Estimates from a network trained on simulations for known or invented materials (not first-principles results):

At the ML-r2SCAN+rVV10, averaged at 300 K level, Ca6Mg3Sc19Ni3O42 [I-4] shows a mean hole mass of 9.4 mₑ.
According to ML-r2SCAN+U, V6In3SnPd3O20 [#76] has a hole mass of 8.6 m_e.
At the ML-r2SCAN+rVV10 level, Ba2TiSe4 [#11] shows a hole mass of 1.10 m_e.
At the ML-r2SCAN+rVV10 level, Ba2Ca2Sb2Se [#139] shows a hole mass of 0.52 m_e.
According to ML-r2SCAN+U+rVV10, Np6CrHg2Cl24 [R3] has a hole mass of 21.6 m_e.
According to ML-r2SCAN+rVV10, AgMgGaSe3 [#122] has a hole mass of 1.05 m_e.
According to ML-r2SCAN+rVV10, Cs2Rb3Au2Br7 [P-3] has a hole mass of 7.0 m_e.
At the ML-r²SCAN level, Sr2(CN2)BrI [#8] shows a hole mass of 3.18 m_e.
According to ML-r²SCAN, VMo3O11F [#7] has a hole mass of 3.3 m_e.
According to ML-r²SCAN, TlCr5S8 [#115] has a hole mass of 2.80 m_e.
At the ML-r²SCAN level, CaTa(PO4)2 [#12] shows a hole mass of 16.4 m_e.
At the ML-r²SCAN level, K4(H6TeO6)(P4O12)·2H2O [#15] shows a hole mass of 30.9 m_e.
At the ML-r²SCAN level, Na2GeSeO6 [#163] shows a hole mass of 14.7 m_e.
At the ML-r²SCAN level, CsGd2CuTe4 [#12] shows a hole mass of 0.59 m_e.
According to ML-r²SCAN, ThCr2Si2-type BaZn2P2 has a hole mass of 0.46 m_e.
At the ML-r2SCAN+U level, Ba2CoSbO6 [I4/mmm] shows a hole mass of 1.84 m_e.
At the ML-r²SCAN level, CuIn5S8 [P-42m] shows a hole mass of 2.23 m_e.
According to ML-r2SCAN, averaged at 300 K, over all directions, Pb2SeS [#2] has a mean hole mass of 0.298 mₑ.
At the ML-r2SCAN+rVV10 level, Cs4Sr3Cl10 [#11] shows a hole mass of 8.3 m_e.
According to ML-r²SCAN, MgCa(SO4)2 [#9] has a hole mass of 7.3 m_e.
At the ML-r2SCAN, averaged at 300 K, over all directions level, Pr3Y3B2W2O18 [P-1] shows a mean hole mass of 7.9 mₑ.
At the ML-r2SCAN+rVV10 level, C8H2O4F4·2H2O [#14] shows a hole mass of 7.0 m_e.
According to ML-r2SCAN+rVV10, LiAsSe2 [#14] has a hole mass of 0.87 m_e.
According to ML-r2SCAN+U, Mg4Ca2Se9 [#15] has a hole mass of 1.58 m_e.